Estimates, from a fitted model

# ML-estimated modulus of rigidity [GPa]; ML-estimated volume per atom [Å³]; ML-estimated highest phonon frequency [cm-1]
Ta4La9CsO24 | 57 15.46 819
Al8Nb4Yb | 83 17.14 409
CoZnF4 | 37.2 11.69 537
Ni2CdTiSb2 | 46.3 18.49 258
DyBa3 (Fm-3m, No. 225) | 7.0 52.2 93.2
SrHo2S4 | 35.1 24.0 317
GaNb3C | 95 14.86 650
Ta0.15Nb0.85C0.964 | 205 11.02 634
Co4B3 | 120 8.44 709
IrRu7 | 198 13.64 255
Sc2Al3 | 57 18.66 355
Pr2Yb3Br6Cl9 | 13.8 27.4 278
Zr3Hf2 | 41.9 22.9 147
BaGeN2 | 44.2 16.29 823
FeGe0.8Zr0.2F6 | 19.6 13.43 680
Mg0.98Co0.02O | 128 9.31 454
Si0.94In0.06C1.017B0.015 | 161 10.78 918
LaB2As | 70 15.93 852
N0.9975In0.0025 (Fd-3m, No. 227) | 1.31 21.6 2471
MnGeCu2 | 31.6 13.02 205
Ga6O | 37.8 19.18 461
BiZn2CaAs | 24.9 23.9 207
SrRbF3 | 21.8 20.1 324
Fe2La2BaO7 | 66 13.59 673
NiSrSb | 27.7 25.2 219
Fe0.893Bi0.047O | 52 10.44 531
CrNbTi | 52 15.83 337
Ba5Sb3 | 15.6 42.1 133
BiH6O3F3 | 15.0 9.90 2586
Fe0.95Cr0.05 (Im-3m, No. 229) | 81 11.94 322
IrPd2Si | 68 13.75 352
Ti3Si0.73Ge0.27C2 | 137 12.05 679